Within ML-DFT-r2SCAN, a (1 1 0) slab of BeCdS₂ [I4̄2d, No. 122] (from the bulk band edges) is found to have an ionization potential of 6.36 eV.